According to ML-r2SCAN+D3, a-Se<sub>10</sub>Ge<sub>8</sub>Al<sub>8</sub>Te<sub>74</sub> (remark: a learned potential made the glass) has a formation energy of -0.01 eV/atom.

At the ML-r2SCAN+rVV10 level, a-P<sub>0.62</sub>Hf<sub>0.22</sub>Te<sub>0.16</sub>O<sub>1.797</sub>N<sub>0.342</sub> (remark: a learned potential made the glass) shows a formation energy of -2.31 eV/atom.

According to ML-r2SCAN+D4, the (001) surface plane of orthorhombic GdCsF<sub>4</sub> (Pmma, orthorhombic) has a VBM depth below vacuum of 6.29 eV.

At the ML-r2SCAN with HSE06 band edges level, magnesium replacing gallium in tetragonal GaCr<sub>2</sub>CuS<sub>4</sub> (I-42m, tetragonal) (remark: further charges may be stable) shows an E(0/−) - E<sub>VBM</sub> of 0.24 eV.

According to ML-r2SCAN+rVV10 with HSE06 band edges, Pnma PtGe(001) on Fd-3m C(100), fit 4 (remark: this method failed a lab check) has a Schottky barrier Φ<sub>n</sub> of 4.46 eV.

According to ML-r2SCAN+rVV10, Ir(001) on ZrO2-terminated BaZrO<sub>3</sub>(001) (remark: this method failed a lab check) has a work of separation of 1.81 J/m^2.

At the ML-HSE level, hexagonal ZnCdRb<sub>2</sub>P<sub>2</sub> (P-6m2, hexagonal) shows an ε<sub>∞</sub> of 6.93.

According to ML-r²SCAN, a Zr<sub>3</sub>Y/a-HfSiO<sub>4</sub> stack (remark: a learned potential made the glass) has a work of separation W<sub>sep</sub> without relaxation of 2.80 J/m^2.

According to ML-HSE06 with spin–orbit coupling, the junction between InGaAs (12.5% In) and InGaP (68.75% In), pseudomorphic on AlP<sub>0.3125</sub>Sb<sub>0.6875</sub>(110) (remark: this method failed a lab check) has a barrier height for holes going from In<sub>0.125</sub>Ga<sub>0.875</sub>As to In<sub>0.6875</sub>Ga<sub>0.3125</sub>P of 0.43 eV.

According to ML-r²SCAN, a crystalline VWC<sub>2</sub>/a-HfO<sub>2</sub> stack (remark: a learned potential made the glass) has a work of separation W<sub>sep</sub> without relaxation of 1.37 J/m^2.

At the ML-r²SCAN level, the (010) surface of LiTlY2S4 (P-1) shows a VBM depth below vacuum of 5.32 eV.

At the ML-r2SCAN+rVV10 level, Ru(0001) on Al<sub>2</sub>SiO<sub>5</sub>(101) (remark: this method failed a lab check) shows a work of separation of 1.06 J/m^2.

According to ML-HSE, promethium replacing cadmium in monoclinic Cd<sub>2</sub>SrCs<sub>2</sub>S<sub>4</sub> (C2/m, monoclinic) (remark: further charges may be stable; 4f levels left out) has an E(+/0) - E<sub>VBM</sub> of 2.74 eV.

At the ML-r2SCAN+rVV10 with HSE06 band edges level, the ZrN(100)/single-layer WSe<sub>2</sub> contact (remark: this method failed a lab check) shows a Schottky barrier Φ<sub>n</sub> of 0.31 eV.

At the ML-HSE06 on a learned potential's paths level, calcium vacancy diffusion in orthorhombic calcium carbonate (CaCO<sub>3</sub>) (Pnma, orthorhombic) (ion charge: 2, path: the easiest) shows a migration barrier E<sub>m</sub> of 1.31 eV.

According to ML-r²SCAN, Rb and Lu on each other's sites in Rb2GdLuO4 (P2/m) (charge: 0) has a swap energy ΔE<sub>swap</sub> for two nearby atoms of 2.50 eV.